# Properties predicted by machine learning

When Cu₃TaTe₄(110) [P4̄3m] on a ZrO₂(111) [Fm3̄m] substrate is calculated with ML-r2SCAN+rVV10 with HSE06 band edges, the valence offset (film less substrate) is 3.41 eV.
We ran ML-r2SCAN+rVV10 on the (112̄0) facet of CaMgSTe (R3m) (from the bulk band edges) and found that its ionization energy is 4.65 eV.
We ran ML-r2SCAN+rVV10 on a-Hf₀.₉₅Al₀.₀₅O₁.₆₉₃N₀.₁₈₈ (remark: a learned potential made the glass) and found that its density is 9.45 g/cm³.
We ran ML-HSE06 on Sr2CdS3 (Pnma) and found that its estimated band gap is 3.20 eV.